{"compound": "ZnAu2S4", "space_group": "P-42m", "method": "an ML model of an optimally tuned hybrid with spin-orbit coupling", "estimated band gap [eV]": 1.51}
{"compound": "Sr25As6P9H5", "space_group": "P21, monoclinic", "method": "ML-HSE06 hybrid DFT", "estimated band gap [eV]": 1.96}
{"compound": "NaAc3Mn2O9", "space_group": "P-3m1, trigonal", "method": "ML-HSE06 hybrid DFT", "estimated band gap [eV]": 3.65}
{"compound": "Ce4Si3", "space_group": "I-43d, cubic", "method": "ML-HSE06 hybrid DFT", "estimated band gap [eV]": 0.00}
{"compound": "FeGaTeSe2", "space_group": "Cmc21, orthorhombic", "method": "ML-HSE06+D3", "estimated band gap [eV]": 1.13}
{"compound": "CdB2C2", "space_group": "Pmmn", "method": "ML-HSE06 hybrid DFT", "estimated band gap [eV]": 0.61}
{"compound": "Na2Cd3IrO6", "space_group": "C2/m, monoclinic", "method": "ML-HSE06 hybrid DFT", "estimated band gap [eV]": 1.01}
{"compound": "LiAl2TaW2N6", "space_group": "Cmc21, orthorhombic", "method": "ML-HSE06 hybrid DFT", "estimated band gap [eV]": 1.35}
{"compound": "Ni2SnSe4S", "space_group": "P213, cubic", "method": "ML-HSE06 hybrid DFT", "estimated band gap [eV]": 0.16}
{"compound": "K2NaNpS4", "space_group": "P2/m, monoclinic", "method": "ML-HSE06 hybrid DFT", "estimated band gap [eV]": 1.69}
{"compound": "Rb2AuBrF8", "space_group": "Immm, orthorhombic", "method": "ML-HSE06 hybrid DFT", "estimated band gap [eV]": 4.17}
{"compound": "AgSi23", "space_group": "Pm-3n, cubic", "method": "ML-HSE06 hybrid DFT", "estimated band gap [eV]": 0.00}
{"compound": "PbPa2Se6", "space_group": "P-31m, trigonal", "method": "ML-HSE06 hybrid DFT", "estimated band gap [eV]": 1.79}
{"compound": "Ba3Ga3N5", "space_group": "Cm, monoclinic", "method": "ML-HSE06 hybrid DFT", "estimated band gap [eV]": 2.47}
{"compound": "BiCrHfO6", "space_group": "P42nm, tetragonal", "method": "ML-HSE06 hybrid DFT", "estimated band gap [eV]": 2.36}
{"compound": "Na3UBeS5", "space_group": "Im-3m", "method": "ML-HSE06+D3", "estimated band gap [eV]": 2.45}
{"compound": "SrBiO2Cl", "space_group": "I4mm", "method": "ML-HSE06+D3", "estimated band gap [eV]": 3.37}
{"compound": "Te5Al2As6", "space_group": "Pbam, orthorhombic", "method": "ML-HSE06 hybrid DFT", "estimated band gap [eV]": 1.03}
{"compound": "PbTa7O19", "space_group": "P2", "method": "ML-HSE06 hybrid DFT", "estimated band gap [eV]": 1.88}
{"compound": "Ba3Sr2Ca2NiO12", "space_group": "Cc, monoclinic", "method": "ML-HSE06 hybrid DFT", "estimated band gap [eV]": 2.29}
{"compound": "Ca3Al2Ge3O12", "space_group": "I41/acd", "method": "ML-HSE06 hybrid DFT", "estimated band gap [eV]": 5.46}
{"compound": "CaGe3O4", "space_group": "P-62c, hexagonal", "method": "ML-DD-r2SCANH with spin-orbit coupling", "estimated band gap [eV]": 3.58}
{"compound": "Fe2RbTaO6", "space_group": "P21/c, monoclinic", "method": "ML-DD-RSH-CAM with spin-orbit coupling", "estimated band gap [eV]": 5.17}
{"compound": "In9GeTe3AsS", "space_group": "P-4m2", "method": "ML-HSE06 hybrid DFT", "estimated band gap [eV]": 0.00}